Rough figures, taken from calculations and perturbed at random.

We consider interstitial lanthanum (Laᵢ) diffusion in gallium(III) oxide (C2/m, β-phase, charge state +3) (remark: r2SCAN's barrier changed by +0.32 eV from the smaller supercell to the larger, so it may not be converged in the cell's size; In r2SCAN a form with the displaced host atom further from the guest, or the host further rearranged, lies up to 0.8 eV below the lowest compact form; The r2SCAN search in 90 sites also met a path whose top is at only about 1.1 eV), for which the approximate r2SCAN upper bound on the migration barrier in the (2 0 1) plane is 2.6 eV.
In the case of interstitial tin (Snᵢ) diffusion in hafnia (P2₁/c, monoclinic, charge state 0), the upper bound on the 3D migration barrier from approximate r2SCAN is 2.29 eV.
Next is interstitial argon (Arᵢ) diffusion in yttrium oxyfluoride (R3̄m, rhombohedral, charge state 0), where approximate r2SCAN puts the upper bound on the 3D migration barrier at 2.5 eV.
Within the approximate r2SCAN approximation, the upper bound on the migration barrier in the (0 1 0) plane for interstitial tungsten (Wᵢ) diffusion in hafnia (Pca2₁, polar orthorhombic, charge state +6) takes the value 2.67 eV.
Using approximate r2SCAN, we find that the upper bound on the 3D migration barrier for interstitial fluorine (Fᵢ) diffusion in zirconium orthosilicate (I4₁/amd, zircon-type, charge state +1) (remark: At the highest saddle the closed shell isn't the lowest electronic state) is 1.77 eV.
[approximate r2SCAN] The upper bound on the 3D migration barrier for migration of the Sc_Ge–V_Ge pair in germania (P4₂/mnm, rutile, charge state -5) (remark: The guest and the vacancy have formal charges of one sign, so they may repel, and be kept together only by the definition) is about 3.35 eV.
For the upper bound on the 3D migration barrier for Cl migration by the vacancy mechanism in Al2O3 (C2/m, θ-phase, on O's site, paired with a vacancy of O, charge +1) (remark: At the highest saddle the closed shell isn't the lowest electronic state), the approximate r2SCAN value is about 5.69 eV.
Turning to Ag migration by the vacancy mechanism in TaN (P-6m2, WC-type, on Ta's site, paired with a vacancy of Ta), the approximate r2SCAN upper bound on the 3D migration barrier amounts to about 4.12 eV.
The approximate r2SCAN prediction for the upper bound on the migration barrier in the (1 0 0) plane of migration of the Sc_Zr–V_Zr pair in zirconium dioxide (P2₁/c, monoclinic, charge state -5) (remark: The guest and the vacancy have formal charges of one sign, so they may repel, and be kept together only by the definition) is about 2.36 eV.
With exchange and correlation described by approximate r2SCAN, the upper bound on the 3D migration barrier for interstitial arsenic (Asᵢ) diffusion in stannous oxide (P4/nmm, tetragonal, charge state -1) is about 1.86 eV.
In this work, the upper bound on the 3D migration barrier for interstitial boron (Bᵢ) diffusion in lithium tantalate (R3c, rhombohedral, charge state +3) at the approximate r2SCAN level is 0.73 eV.
Approximate r2SCAN puts the upper bound on the 3D migration barrier for migration of the Sr_Ti–V_Ti pair in titania (I4₁/amd, anatase, charge state -6) (remark: The guest and the vacancy have formal charges of one sign, so they may repel, and be kept together only by the definition) at about 2.2 eV.
When Si migration by the interstitial mechanism in WS2 (P63/mmc, bulk 2H, charge 0) is treated with approximate r2SCAN, the upper bound on the 3D migration barrier is 2.01 eV.
System: interstitial indium (Inᵢ) diffusion in lanthana (P3̄m1, hexagonal, charge state +3) (remark: The lowest form's or the saddle's largest moves, in the smaller cell and then in HSE06, add up to over 0.8 Å, so HSE06's value is less sure); functional: approximate r2SCAN; upper bound on the 3D migration barrier: about 2.9 eV.
For the upper bound on the migration barrier in the (0 1 0) plane of interstitial sulfur (Sᵢ) diffusion in hafnia (Pca2₁, polar orthorhombic, charge state -2), approximate r2SCAN yields about 1.5 eV.
Approximate r2SCAN puts the upper bound on the 3D migration barrier for interstitial nitrogen (Nᵢ) diffusion in HZO (Pc, ordered ferroelectric, charge state +3) at 0.89 eV.
With the approximate r2SCAN functional, the upper bound on the 3D migration barrier for interstitial platinum (Ptᵢ) diffusion in zinc(II) oxide (P6₃mc, wurtzite, charge state 0) works out to 1.7 eV.
According to approximate r2SCAN, the upper bound on the 3D migration barrier for interstitial copper (Cuᵢ) diffusion in yttrium aluminum garnet (Ia3̄d, garnet, charge state +2, unpaired electrons: 1) equals 1.2 eV.
